Estimates, from a fitted model

For each compound: ML-estimated Debye temperature θ_D [kelvins]; ML-estimated hardness [GPa]; ML-estimated isotropic shear modulus [GPa]; ML-estimated volume per atom [Å³]; ML-estimated thermal conductivity k [W/(m K)]
Si2Ni3S6 = 340, 4.67, 35, 16.90, 3.04
Fe0.9Ge0.1 = 410, 5.5, 70, 12.08, 16.8
H14C5O10 = 310, 1.01, 6.4, 9.11, 2.80
CuRuO = 330, 4.79, 48, 11.76, 13.5
Sr3InH2 = 230, 1.75, 18, 27.1, 11.7
BaTlV0.6Cu3.4 = 180, 3.26, 23, 19.65, 7.9
Ho2NiB8O16 = 690, 12.1, 90, 9.02, 4.69
Ge2Pt7 = 230, 3.20, 60, 14.90, 2.85
GaAs0.98Bi0.02 = 330, 6.5, 45, 22.8, 20.1
Yb3Ag3B8 = 380, 10.4, 71, 12.38, 21.1
Ag(MnSe)2 = 200, 1.44, 19, 21.7, 1.13
La5AgSn3 = 180, 2.71, 25, 31.1, 0.96
Ba5Al2Bi6 = 150, 1.56, 17, 38.2, 0.71
EuAs12Os4 = 330, 7.6, 76, 18.40, 3.79
TbRuIn5 = 240, 2.10, 43, 22.4, 39.5
KCu3Se2 = 210, 0.94, 16, 20.1, 0.76
Se2AgPO8 = 290, 3.37, 22, 13.51, 1.36
TaSe1.7S0.3 = 200, 3.08, 29, 21.6, 4.73
LaCo0.8Ba0.2NiO4 = 420, 7.7, 68, 11.98, 2.64
YNi2Bi2Se2O4 = 250, 3.02, 41, 16.04, 2.01
BiP4 (space group P21/c) = 250, 3.44, 27, 22.0, 3.61
PtPRh (space group P-62m) = 300, 5.1, 70, 13.81, 14.7
Li2TiSi = 500, 4.09, 41, 15.11, 11.9
TiB12 = 1100, 32.8, 200, 7.54, 48.1
Yb0.25Y0.75As = 300, 5.5, 49, 24.1, 3.07
Nb0.14Ti0.86Se2 = 230, 1.69, 24, 21.6, 2.66
Ti5Al0.7Ge2.3 = 460, 9.8, 77, 16.30, 6.5
AgP5 = 320, 4.25, 28, 19.75, 2.69
MgZn1.49Ge0.51 = 350, 4.38, 37, 17.49, 28.8
LiGeS2 = 300, 2.36, 21, 19.51, 3.99
Sc5FeS4 = 430, 5.7, 55, 17.61, 7.0
Cd11Rh2 = 210, 2.34, 31, 20.3, 29.5